ML estimates for possibly hypothetical materials (not simulated directly).

formula, symmetry, system, theory, remark, (+/0) donor level above the valence band [eV]
ZnGe2O5, Cmcm, Cd on Zn's site, ML-r2SCAN with HSE06 band edges, further charges may be stable, 0.9
NaTaInBiO6, P1, point defect V(Bi), ML-HSE06, further charges may be stable, 1.0
cadmium(II) telluride, F-43m, point defect Al(Cd), ML-r2SCAN+rVV10 with HSE06 band edges, further charges may be stable, 1.6
indium aluminum nitride InAl2N3, Cmc21, point defect Al(i), ML-r2SCAN with HSE06 band edges, further charges may be stable, 3.4
thallium bismuth selenide Tl3BiSe3, R3m, point defect S(Bi), ML-r2SCAN with HSE06 band edges, further charges may be stable, 0.4
calcium diazide, Fddd, point defect O(N), ML-r2SCAN with HSE06 band edges, further charges may be stable, 1.8
K6ZnS4, P63mc, interstitial S, ML-r2SCAN+rVV10 with HSE06 band edges, further charges may be stable, 0.3
sodium monosilicide, C2/c, point defect As(Si), ML-r2SCAN with HSE06 band edges, further charges may be stable, 1.0
calcium hafnium oxide Ca6HfO8, Fm-3m, point defect Nb(Hf), ML-HSE06, further charges may be stable, 4.3
LiNiVO4, P2/c, Li on Ni's site, ML-DD-RSH-CAM, further charges may be stable, 1.1
CaZrV2O8, I-4m2, F on O's site, ML-r2SCAN with HSE06 band edges, further charges may be stable, 3.2
magnesium mercury oxide Mg3HgO4, Cmmm, point defect La(Hg), ML-r2SCAN with HSE06 band edges, further charges may be stable, 2.1
B, Fd-3m, P on B's site, ML-HSE06, further charges may be stable, 1.7
CdNiSe2, P3m1, Y on Cd's site, ML-DD-RSH-CAM, further charges may be stable, 1.5
SrGaSbO, P63mc, point defect Si(Ga), ML-r2SCAN with HSE06 band edges, further charges may be stable, 1.4
Zn4SeS3, R3m, point defect Gd(Zn), ML-r2SCAN with HSE06 band edges, further charges may be stable; 4f levels left out, 2.7
In3PO4, P63, point defect Mo(In), ML-DD-RSH-CAM, further charges may be stable, 0.8
barium magnesium selenide BaMg5Se6, C2/m, point defect Mg(i), ML-r2SCAN with HSE06 band edges, further charges may be stable, 2.6
Al5Sb4P, C2, point defect O(P), ML-r2SCAN+rVV10 with HSE06 band edges, further charges may be stable, 0.7
Ir2SnSb4Te, Pnnm, point defect V(Te), ML-r2SCAN+rVV10 with HSE06 band edges, further charges may be stable, 0.3
silver cadmium gallium sulfide AgCd2GaS4, I-42m, point defect P(S), ML-HSE06, further charges may be stable, 0.2
scandium sesquiselenide, Fddd, point defect I(Sc), ML-r2SCAN with HSE06 band edges, further charges may be stable, 0.7
Mg3Se2S, Cc, point defect Ni(Mg), ML-r2SCAN+rVV10 with HSE06 band edges, further charges may be stable, 0.7
TbNbO4, C2/c, interstitial O, ML-r2SCAN with HSE06 band edges, further charges may be stable; 4f levels left out, 0.9
BeB12H12, P42/m, interstitial B, ML-HSE06, further charges may be stable, 3.5
klebelsbergite (Sb4O4(SO4)(OH)2), -, point defect N(O), ML-r2SCAN with HSE06 band edges, further charges may be stable, 0.5
CsKNaBP2, P4/nmm, P on Na's site, ML-r2SCAN with HSE06 band edges, further charges may be stable, 0.7
zinc metatitanate, R-3, point defect H(O), ML-r2SCAN with HSE06 band edges, further charges may be stable, 3.8
MgZnSe2, I-42d, Al on Zn's site, ML-HSE06, further charges may be stable, 3.0
C10H9N, P21/c, point defect V(N), ML-r2SCAN with HSE06 band edges, further charges may be stable, 0.4
Cd2SeS, P3m1, point defect S(Cd), ML-HSE06, further charges may be stable, 0.5
barium iron silver sulfide Ba2FeAg5S6, C2/m, point defect Zr(Fe), ML-HSE06, further charges may be stable, 1.4